Machine-learning estimates, not calculations

α-quartz silicon(IV) oxide (P3221), (Al_Si–Te_O) defect complex
functional: ML-DFT-HSE06
remark: shallow levels aren't counted
(+/0) level relative to the valence band maximum: 2.52 eV

monoclinic hafnium(IV) oxide, (Be_Hf–N_O) defect complex
functional: ML-predicted DFT-HSE06
remark: shallow levels aren't counted
(+/0) level relative to the valence band maximum: 2.57 eV

hexagonal lanthanum sesquioxide (P-3m1), (Hf_La–Hf_La) defect complex
functional: estimated DFT-HSE06
remark: shallow levels aren't counted
(-/2-) level relative to the valence band maximum: 4.98 eV

β-gallium sesquioxide, (P_O–N_i) defect complex
functional: ML-predicted DFT-HSE06
remark: shallow levels aren't counted
(0/2-) level relative to the valence band maximum: 3.52 eV

rutile tin(IV) oxide, (Ca_Sn–Si_O) defect complex
functional: ML-predicted DFT-HSE06
remark: shallow levels aren't counted
(4+/2+) level relative to the valence band maximum: 1.58 eV

monoclinic ZrO2 (P21/c), B on Zr's site next to Sr on Zr's site
functional: ML-DFT-HSE06
remark: shallow levels aren't counted
(0/-) level relative to the valence band maximum: 0.92 eV

zinc-blende SiGe (F-43m), Cd on Si's site next to interstitial Si, an ordered alloy
functional: surrogate DFT-HSE06
remark: shallow levels aren't counted
(+/0) level relative to the valence band maximum: 0.06 eV

rhombohedral perovskite lanthanum aluminium oxide, (Cl_O–Fe_i) defect complex
functional: estimated DFT-HSE06
remark: shallow levels aren't counted
(4+/3+) level relative to the valence band maximum: 1.23 eV